Li2O13Te6 in C2/m
functional: ML-r2SCAN
estimated rate of change of the minimum vertical gap with the natural logarithm of volume: 0.0 eV

KCaB5O9 in P21/c
functional: ML-r2SCAN
estimated rate of change of the minimum vertical gap with the natural logarithm of volume: -5.2 eV

V3Ni2P2O14 in Cmcm
functional: ML-r2SCAN
estimated rate of change of the minimum vertical gap with the natural logarithm of volume: 1.2 eV

tribarium tungstate (Ba3WO6) in P21/c
functional: ML-r2SCAN
estimated rate of change of the minimum vertical gap with the natural logarithm of volume: -1.7 eV

Fe2In3Mo5O30Sr10 in P3m1
functional: ML-r2SCAN+U
estimated rate of change of the minimum vertical gap with the natural logarithm of volume: 1.3 eV

CdH6Mg2O16P4 in P21/c
functional: ML-r2SCAN
estimated rate of change of the minimum vertical gap with the natural logarithm of volume: -4.4 eV

ordered Mg0.5Zn1.5NbIr in I-42d
functional: ML-r2SCAN
estimated rate of change of the minimum vertical gap with the natural logarithm of volume: 0.0 eV

BiO12P4Rb in P21
functional: ML-r2SCAN
estimated rate of change of the minimum vertical gap with the natural logarithm of volume: -2.9 eV

LiCaAl5O9 in P21/c
functional: ML-r2SCAN
estimated rate of change of the minimum vertical gap with the natural logarithm of volume: -6.1 eV

AuNbS3 in Pnma
functional: ML-r2SCAN
estimated rate of change of the minimum vertical gap with the natural logarithm of volume: 0.9 eV

CoLa2O5 in P1
functional: ML-r2SCAN+U
estimated rate of change of the minimum vertical gap with the natural logarithm of volume: 2.4 eV

Ca2CuNaS3 in C2
functional: ML-r2SCAN+rVV10
estimated rate of change of the minimum vertical gap with the natural logarithm of volume: 0.0 eV

Cl8Cs8N4O3 in R-3
functional: ML-r2SCAN+rVV10
estimated rate of change of the minimum vertical gap with the natural logarithm of volume: -0.6 eV

AlK3Sb2 in Ibam
functional: ML-r2SCAN+rVV10
estimated rate of change of the minimum vertical gap with the natural logarithm of volume: -2.6 eV

Ba3CoO9Ru2 in P63/mmc
functional: ML-r2SCAN+U
estimated rate of change of the minimum vertical gap with the natural logarithm of volume: 1.0 eV

Ca3Y2Sb4 in C2221
functional: ML-r2SCAN+rVV10
estimated rate of change of the minimum vertical gap with the natural logarithm of volume: 3.0 eV

Rb3S4Sb in I-43m
functional: ML-r2SCAN+rVV10
estimated rate of change of the minimum vertical gap with the natural logarithm of volume: -0.5 eV

Bi2La2Mg3NiO24Sb2Sr4Ta2 in P-1
functional: ML-r2SCAN
estimated rate of change of the minimum vertical gap with the natural logarithm of volume: -0.1 eV

C4H6CuN6Na2O4 in P2/c
functional: ML-r2SCAN+rVV10
estimated rate of change of the minimum vertical gap with the natural logarithm of volume: 0.4 eV

Ca3F2Sn in Cmcm
functional: ML-r2SCAN
estimated rate of change of the minimum vertical gap with the natural logarithm of volume: -1.1 eV

Na2AlZn2GeF11 in Imma
functional: ML-r2SCAN
estimated rate of change of the minimum vertical gap with the natural logarithm of volume: 0.4 eV

potassium perchlorate (KClO4) in F-43m
functional: ML-r2SCAN
estimated rate of change of the minimum vertical gap with the natural logarithm of volume: -2.1 eV

ClSeY in R-3m
functional: ML-r2SCAN+rVV10
estimated rate of change of the minimum vertical gap with the natural logarithm of volume: 1.4 eV